These calculated values have been blurred a little, so none is exact

When W on Hf's site next to Zr on Hf's site in monoclinic HfO2 [P21/c] is calculated with approximate HSE06, the charge-state transition level (+1/0) under the CBM is 2.52 eV.